Surrogate-model predictions

ML-estimated r2SCAN+rVV10 gives R-3c LaCuO3(01-12) on I41/amd YSi2(001) a separation work of 6 J/m².

ML-estimated r2SCAN+rVV10 gives a film of TbHg (100) on t-ZrO2 (101) (remark: this method failed a lab check: work of separation) a separation work of 1.85 J/m².

ML-estimated r2SCAN+rVV10 gives a film of ScB2 (0001) on ZrN (100) a separation work of 3.54 J/m².

ML-estimated r2SCAN+rVV10 predicts that a film of TiN (100) on MgAg (110) has a separation work of 1.21 J/m².

ML-estimated r2SCAN+rVV10 gives P4/mbm Hf3Si2(100) on I-42d SiO2(100) (remark: this method failed a lab check: work of separation) a separation work of 2.97 J/m².

ML-estimated r2SCAN+rVV10 gives P63mc MoN(11-20) on P213 RhSi(111) a separation work of 3.5 J/m².

ML-estimated r2SCAN+rVV10 predicts that a film of RbTmO2 (0001) on TlF (001) has a separation work of 0.31 J/m².

ML-estimated r2SCAN+rVV10 predicts that a film of TiRe (110) on Cu (111) has a separation work of 4.23 J/m².

ML-estimated r2SCAN+rVV10 predicts that a film of Ni3Si (110) on SiO2 (101) (P4_12_12) (remark: this method failed a lab check: work of separation) has a separation work of 2.5 J/m².

ML-estimated r2SCAN+rVV10 gives Fm-3m HfO2(110) on Fm-3m Cs2PtCl6(110) a separation work of 0.44 J/m².

ML-estimated r2SCAN+rVV10 gives a film of BeS (110) on SrS2 (112) a separation work of 0.6 J/m².

ML-estimated r2SCAN+rVV10 gives a film of TaMoN (001) on Cr5B3 (112) a separation work of 3.25 J/m².